Surrogate-model predictions for known or invented materials (not first-principles results).

crystal, symmetry, system, method, remark, result
Ga2 N3 Tm1, Imm2, Mg incorporated on the Ga sublattice, ML-r2SCAN with HSE06 band edges, further charges may be stable; 4f levels left out, (0/1-) acceptor level above the valence band 0.33 eV
amorphous Al0.41Si0.36Y0.23O0.86N0.55, -, -, an ML model of a learned potential, -, dens. 3.54 g/cm3
amorphous Ag9Si40Se51 (at.%), -, -, ML-r2SCAN+rVV10, a learned potential made the glass, dens. 3.92 g/cm3
PtIr2Zn3, C2/c, -, ML-DFT (r2SCAN), -, intraband plasma frequency 4.45 eV
Mn in Cu at 500 K, -, -, ML-DFT (r2SCAN), -, intergranular segregation free energy -0.24 eV
Cu1 Lu1 Se2, Pnma, -, ML-DFT (r2SCAN), -, effective mass of electrons 0.67 m_0
B1 Br1 O2, C2/m, -, ML-hybrid DFT (HSE06), -, ε_∞ 2.87
Mo1 Ni3 O32 P8 W4, P21/m, -, ML-hybrid DFT (HSE06), -, ε_∞ 3.43
As3 La3 O16 Te2, P-3, -, ML-HSEsol, -, static dielectric constant ε_0 17.1
Ag1 Ge1 Hg1 Sc1 Te4, I-4, -, ML-DFT (r2SCAN), -, bulk elastic modulus 35.3 GPa
Al0.6875Ga0.3125As0.375Sb0.625/In0.3125Ga0.6875As on InP(110), -, -, ML-HSE06+SOC, this method failed a lab check, conduction band step from Al0.6875Ga0.3125As0.375Sb0.625 to In0.3125Ga0.6875As -0.94 eV
Bi2Ti4O11, C2/c, Sm on Bi's site, "an ML model of the study of a defect (r2SCAN, against HSE06's band edges)", further charges may be stable, mid-gap defect formation energy in the most favourable chemical-potential limit 0.43 eV